amorphous Er0.5Zn0.5O0.91N0.23 on Si3Ge; ML-r²SCAN with hybrid band edges (remark: a learned potential made the glass; this method failed a lab check; 4f levels left out); electron barrier: 0.7 eV
amorphous Nd0.8Ta0.2O1.7 on 3C-SiC; ML-r²SCAN with hybrid band edges (remark: a learned potential made the glass; this method failed a lab check; 4f levels left out); electron barrier: 2.7 eV
a-Si0.6Ge0.4O2 on a WS2 monolayer substrate; ML-r²SCAN with hybrid band edges (remark: a learned potential made the glass; this method failed a lab check); electron barrier: 1.7 eV
a-Ti0.6Hf0.4Se1.22N0.52 on a GaN substrate; ML-r²SCAN with hybrid band edges (remark: a learned potential made the glass; this method failed a lab check); electron barrier: 0.5 eV
amorphous Sc0.6Zr0.4O1.7 on 4H-SiC; ML-r²SCAN with hybrid band edges (remark: a learned potential made the glass; this method failed a lab check); electron barrier: 0.5 eV
a-Y2O3 on a GaN substrate; ML-r²SCAN with hybrid band edges (remark: a learned potential made the glass; this method failed a lab check); electron barrier: 1.3 eV
a-Al0.5Sc0.5O1.09N0.27 on a WSe2 monolayer substrate; ML-r²SCAN with hybrid band edges (remark: a learned potential made the glass; this method failed a lab check); electron barrier: 1.8 eV
a-Ca0.6Si0.4O1.02N0.25 on a GaN substrate; ML-r²SCAN with hybrid band edges (remark: a learned potential made the glass; this method failed a lab check); electron barrier: 2.0 eV
a-Ta0.7Mg0.3O1.25N0.53 on a GaN substrate; ML-r²SCAN with hybrid band edges (remark: a learned potential made the glass; this method failed a lab check); electron barrier: 0.8 eV
amorphous P0.9Sn0.1O0.88N0.38 on GaN; ML-r²SCAN with hybrid band edges (remark: a learned potential made the glass; this method failed a lab check); electron barrier: 3.7 eV
a-Si0.8Dy0.2O1.9 on a Ge substrate; ML-r²SCAN with hybrid band edges (remark: a learned potential made the glass; this method failed a lab check; 4f levels left out); electron barrier: 4.0 eV
a-Si0.7B0.3O1.85 on a Ge substrate; ML-r²SCAN with hybrid band edges (remark: a learned potential made the glass; this method failed a lab check); electron barrier: 4.6 eV
a-P0.5Sc0.5O1.22N0.52 on a Si substrate; ML-r²SCAN with hybrid band edges (remark: a learned potential made the glass; this method failed a lab check); electron barrier: 2.2 eV
a-Tb0.8Si0.2O1.6 on an InAs substrate; ML-r²SCAN with hybrid band edges (remark: a learned potential made the glass; this method failed a lab check; 4f levels left out); electron barrier: 3.5 eV
a-Ti0.8Zr0.2O2 on a GaN substrate; ML-r²SCAN with hybrid band edges (remark: a learned potential made the glass; this method failed a lab check); electron barrier: 0.7 eV
a-Ge0.6Zr0.4O2 on a 4H-SiC substrate; ML-r²SCAN with hybrid band edges (remark: a learned potential made the glass; this method failed a lab check); electron barrier: 0.5 eV
a-Dy2O3 on a 4H-SiC substrate; ML-r²SCAN with hybrid band edges (remark: a learned potential made the glass; this method failed a lab check; 4f levels left out); electron barrier: -0.3 eV
a-La0.6Hf0.4O1.7 on a GaAs substrate; ML-r²SCAN with hybrid band edges (remark: a learned potential made the glass; this method failed a lab check); electron barrier: 2.1 eV
a-Ho0.9Ga0.1O1.5 on a 4H-SiC substrate; ML-r²SCAN with hybrid band edges (remark: a learned potential made the glass; this method failed a lab check; 4f levels left out); electron barrier: -0.2 eV
a-Ta0.8Ba0.2O2.2 on an InAs substrate; ML-r²SCAN with hybrid band edges (remark: a learned potential made the glass; this method failed a lab check); electron barrier: 2.9 eV
a-P2O3 on a GaN substrate; ML-r²SCAN with hybrid band edges (remark: a learned potential made the glass; this method failed a lab check); electron barrier: 4.6 eV
amorphous Al2Ge2O7 on monolayer WSe2; ML-r²SCAN with hybrid band edges (remark: a learned potential made the glass; this method failed a lab check); electron barrier: 0.2 eV
a-AlO1.09N0.27 on a GaSb substrate; ML-r²SCAN with hybrid band edges (remark: a learned potential made the glass; this method failed a lab check); electron barrier: 2.0 eV
a-Hf0.6Be0.4O1.6 on a GaN substrate; ML-r²SCAN with hybrid band edges (remark: a learned potential made the glass; this method failed a lab check); electron barrier: 2.1 eV
a-La0.6Zn0.4O1.3 on a WS2 monolayer substrate; ML-r²SCAN with hybrid band edges (remark: a learned potential made the glass; this method failed a lab check); electron barrier: 2.6 eV
a-Zr0.8Ca0.2O1.8 on a WS2 monolayer substrate; ML-r²SCAN with hybrid band edges (remark: a learned potential made the glass; this method failed a lab check); electron barrier: 2.1 eV
a-GaO0.91N0.39 on a 4H-SiC substrate; ML-r²SCAN with hybrid band edges (remark: a learned potential made the glass; this method failed a lab check); electron barrier: -1.2 eV
a-Sn0.8Zr0.2O2 on a GaN substrate; ML-r²SCAN with hybrid band edges (remark: a learned potential made the glass; this method failed a lab check); electron barrier: -0.7 eV
a-Si0.9Ca0.1O1.9 on a 4H-SiC substrate; ML-r²SCAN with hybrid band edges (remark: a learned potential made the glass; this method failed a lab check); electron barrier: 2.8 eV
a-GaYO3 on a Si substrate; ML-r²SCAN with hybrid band edges (remark: a learned potential made the glass; this method failed a lab check); electron barrier: 0.8 eV
amorphous Si0.7La0.3O1.85 on 4H-SiC; ML-r²SCAN with hybrid band edges (remark: a learned potential made the glass; this method failed a lab check); electron barrier: 2.3 eV
a-TiMgO3 on a GaN substrate; ML-r²SCAN with hybrid band edges (remark: a learned potential made the glass; this method failed a lab check); electron barrier: 1.0 eV